Estimates, from a fitted model

For each compound: ML-estimated bulk modulus [GPa]; ML-estimated Debye temperature [kelvin]; ML-estimated highest Γ-point phonon frequency [cm⁻¹]
LiClO3 27.4 352 997
Pb3CoTa2O9 121 310 805
YbCu10.9Al1.1 122 318 328
Fe3CoRh2C 201 364 521
Ba2Nb2O7 (#227) 103 383 849
Nb3S11Fe3 51 301 427
Al5GeHf 96 417 357
Fe0.42Lu0.58 75 215 229
Al4PtO8 235 714 838
Na2SrO2 (#12) 65 453 375
Sc0.6Zr0.4F3.3 63 443 653
Sr2PdO2Co2Se2 69 229 484
HgSe2 (#58) 44.1 159 250
Cr3ErNd2O9 195 527 716
Ba2CuMoO6 113 360 798
Li2SO3 37.4 456 1053
HfTi2 103 286 203
Dy2Ge4CN6 118 437 1102
Ba0.42Ni4Sb9.01Sn2.99 78 256 217
Ru3N 286 399 555
Ba2LiGa8 47.7 294 271
Hg4SCl4O2 27.7 134 777
CeZn6Eu3P7 64 309 319
Co5As6 139 385 318